| Compound | Method | Remark | Result |
|---|---|---|---|
| In0.125Al0.875As0.375P0.625/In0.125Al0.875As0.25P0.75 on a (001) GaAs substrate | ML-HSE06 with spin–orbit coupling | this method failed a lab check | valence band offset Ev(In0.125Al0.875As0.375P0.625) − Ev(In0.125Al0.875As0.25P0.75) 0.0 eV |
| Mg0.1875Zn0.8125O/Mg0.0625Cd0.0625Zn0.875O on GaN(0001) | ML-HSE06 with spin–orbit coupling | this method failed a lab check | valence band offset Ev(Mg0.1875Zn0.8125O) − Ev(Mg0.0625Cd0.0625Zn0.875O) -0.1 eV |
| Ge/In0.6875Al0.3125As on GaAs(001) | ML-HSE06 with spin–orbit coupling | this method failed a lab check | valence band offset Ev(Ge) − Ev(In0.6875Al0.3125As) 0.5 eV |
| InP/Mg0.0625Zn0.9375Se on a (001) In0.25Al0.75As substrate | ML-HSE06 with spin–orbit coupling | this method failed a lab check | valence band offset Ev(InP) − Ev(Zn0.9375Mg0.0625Se) 0.5 eV |
| Ga0.5In0.5P/Ga0.1875Al0.8125As on a (001) Al0.1875Ga0.8125P substrate | ML-HSE06 with spin–orbit coupling | this method failed a lab check | valence band offset Ev(In0.5Ga0.5P) − Ev(Al0.8125Ga0.1875As) 0.0 eV |
| GaP0.8125As0.1875/ZnSe0.875S0.125 on a (110) GaAs substrate | ML-HSE06 with spin–orbit coupling | this method failed a lab check | valence band offset Ev(GaAs0.1875P0.8125) − Ev(ZnS0.125Se0.875) 0.7 eV |
| Ge0.9375Si0.0625/Ge on a (001) Si0.75Ge0.25 substrate | ML-HSE06 with spin–orbit coupling | this method failed a lab check | valence band offset Ev(Si0.0625Ge0.9375) − Ev(Ge) -0.1 eV |
| Zn0.4375Cd0.1875Mg0.375Se0.5625Te0.4375/InP on a (001) Zn0.625Cd0.375Se substrate | ML-HSE06 with spin–orbit coupling | this method failed a lab check | valence band offset Ev(Zn0.4375Cd0.1875Mg0.375Se0.5625Te0.4375) − Ev(InP) 0.0 eV |
| In0.1875Ga0.8125As0.875P0.125/InAs0.0625P0.9375 on InP(001) | ML-HSE06 with spin–orbit coupling | this method failed a lab check | valence band offset Ev(In0.1875Ga0.8125As0.875P0.125) − Ev(InAs0.0625P0.9375) 0.5 eV |
| GaP0.1875As0.8125/In0.3125Ga0.6875As0.3125P0.6875 on a (110) InP substrate | ML-HSE06 with spin–orbit coupling | this method failed a lab check | valence band offset Ev(GaAs0.8125P0.1875) − Ev(In0.3125Ga0.6875As0.3125P0.6875) 0.2 eV |
| In0.8125Al0.1875Sb/In0.75Al0.25Sb on InAs(001) | ML-HSE06 with spin–orbit coupling | this method failed a lab check | valence band offset Ev(In0.8125Al0.1875Sb) − Ev(In0.75Al0.25Sb) 0.0 eV |
| Ga0.4375In0.5625Sb/In0.625Al0.375As0.4375Sb0.5625 on a (001) In0.5625Ga0.4375Sb substrate | ML-HSE06 with spin–orbit coupling | this method failed a lab check | valence band offset Ev(In0.5625Ga0.4375Sb) − Ev(In0.625Al0.375As0.4375Sb0.5625) 0.3 eV |